Estimates, from a fitted model

# ML-estimated fundamental gap [eV]; ML-estimated average volume per atom [Å³]; ML-estimated thermal conductivity κ [W/(m K)]
K₂Ag₆Te₃I₂₀: 1.60 38 0.262
AlAs0.1N0.9: 4.71 11.4 20.6
Yb₂TlOsF₆: 2.32 15.7 1.55
CsBa₀.₉₉Mn₀.₀₁Br₃: 6.10 40 0.63
YbTbSe₃: 1.36 25 1.08
Ti₃Cu₃H₂PbO₁₁: 2.13 10.6 1.92
KLaGePd₂S₆: 1.97 23 1.16
AsBBaS₅: 2.89 24 1.22
Gd₂Ti₂Se₂O₅: 1.17 15.9 2.44
V₁₂Sb₂Se₂F₂₁ (space group P-1): 1.80 13.3 2.08
CdSb4: 0.27 30 1.24
YZrAgS4: 1.83 23 1.42
Mn₀.₀₄Zn₁.₉₆TeBr₂O₃: 3.88 21 1.29
AlN₂SeTe₂Cl₅: 2.57 27 0.98
K₂CuCl₃Br: 1.82 28 1.05
HfSe1.64S0.36: 1.31 24 4.49
SmPSe4: 1.93 27 1.38
BaGa₄S₁.₄Se₅.₆: 2.86 26 0.66
INaSe₂O₇: 3.94 15.2 1.03
K2GeP2 (space group Ibam): 1.74 28 2.25
Cu1.58Ag0.42ZnSnS4: 1.48 21 2.09
Dy₂SiBr₁₀: 4.21 33 0.56
CoAlO₃: 2.43 8.6 11.4
Cs₂MnH₉: 3.37 16.1 1.47
Cs₀.₄Na₀.₆LaGeS₄: 3.34 26 0.99
AlTa(SO4)2: 4.50 13.0 2.73
NaScSe₀.₆S₁.₄O₆: 4.65 13.7 1.72
Cu₀.₂₆Al₀.₉Se₂.₇₄: 1.53 25 1.42
Ba₀.₇Sr₁.₃ZnWO₆: 3.60 12.9 2.22
K₄Zn(GeSe₃)₂: 2.45 29 0.73
Si₀.₉₇Ge₀.₀₃O₂: 8.39 12.9 5.1
MoSn3O6: 2.30 16.6 2.86